To the reader: each result here is what a machine-learned model estimates the named functional would give, not a calculation or measurement. Some random noise has been added.

Our surrogate HSE06 estimate of the binding energy (separated minus paired, all defects neutral) for a pair of adjacent defects in SiGe comprising the Li-on-Ge substitution and the Sb_Ge substitutional defect is 1.38 eV.
Checked the surrogate HSE06 binding energy (cost of moving the two defects far apart, all species neutral) for monolayer MoTe2 with a single Au atom replacing Te sitting right next to a single C atom replacing Mo and got 1.39 eV.
Based on surrogate HSE06, the association energy (energy released on pairing, with all species neutral) for Al on a host lattice site paired with a substitutional La atom at nearest-neighbour distance in Ge is estimated at 0.7 eV.
For reference, the surrogate r2SCAN separation energy per unit area (after relaxation, impurity kept on the side that minimizes the energy) for the Al3Sc(111)/Sn-ended 211 MAX-type Zr2SnC(0001) junction incorporating N at a coverage of 0.69 ML (remark: not checked against measurements) is about 0.4 J/m2.
Density functional theory with surrogate r2SCAN puts the solute segregation energy (energy with the dopant at its preferred interface site less that with it in the semiconductor) for Cu at an interstitial site at the Si(001) face beneath a layer of Sc2Pt (remark: an idealized interface) at -1.7 eV.
In surrogate HSE06, the neutral-state binding energy associated with the C-on-Ge substitution with the Cu_Ge substitutional defect as its nearest neighbour in SiGe, ordered as zinc blende (the real alloy is random) is -0.1 eV.
At the surrogate r2SCAN level, the segregation energy (best interface site versus semiconductor bulk, negative values favour pile-up) for the Pt_i defect at the SiGe(001) face beneath a layer of Pd2Ge (remark: an idealized interface) is -1.8 eV.
With surrogate HSE06, the pair dissociation energy (energy needed to split the neutral pair into isolated neutral defects) for the nearest-neighbour pair of interstitial O and N at a site normally held by O in SnO2 (P42/mnm) is about 1.6 eV.
The value we adopt for the surrogate HSE06 sequential binding energy (energy with which the preformed neutral cluster holds one further neutral interstitial) of a vacant site bordered by four N in substitutional positions in silicon after capturing the H_i defect is about 1.6 eV.
As for the Au(001)-on-O-ended delafossite-type PtCoO2(0001) interface carrying 4.9 atoms of C per square nanometre (remark: this method has passed no lab check, and failed one on pairs that react), the work of separation (relaxed separated slabs minus the joined interface, per unit area, with the impurity on its preferred side) with surrogate r2SCAN+rVV10 comes out at about 2.20 J/m².
Question: For substitutional La on the Si site directly beside one B atom in an interstitial position in Si, what is the defect-pair binding energy (all species neutral, positive for attraction) in surrogate HSE06? Answer: 3.3 eV.
What does surrogate r2SCAN+rVV10 give for the interfacial work of separation (both surfaces relaxed, impurity retained by the one that binds it more strongly) of a film of TiN(001) on Pd2Si(11-21) (Fe2P structure) with O impurities at 1.3e15 cm⁻² at the interface (remark: this method has passed no lab check, and failed one on pairs that react)? about 2.15 J/m².
For an interstitial O atom paired with Sn occupying one Ge site at nearest-neighbour distance in germanium, the binding energy (cost of moving the two defects far apart, all species neutral) expected from surrogate HSE06 is 0.48 eV.
When the Pt_i defect at the interface of Ge(001) with an overlayer of Cd (remark: an idealized interface) is treated with surrogate r2SCAN, the segregation energy (dopant energy at the best interface site minus that inside the semiconductor) is about -2.1 eV.
As for the nearest-neighbour pair of one Sc atom in an interstitial position and substitutional vanadium on the In site in In0.5Ga0.5As, with In and Ga in alternate (001) planes (the real alloy is mostly random) (remark: all defects neutral), the pairwise binding energy with surrogate HSE06 comes out at 0.9 eV.
For the first-neighbour pair formed by W substituting for Ge and La substituting for Ge in SiGe (F-43m), the defect-pair binding energy (all species neutral, positive for attraction) at the surrogate HSE06 level of theory is 0.8 eV.
For the nearest-neighbour pair of one Zn atom in an interstitial position and a single F interstitial in SnO (P4/nmm), the pair binding strength (energy by which the neutral pair lies below its separate neutral constituents) expected from surrogate HSE06 is 0.9 eV.
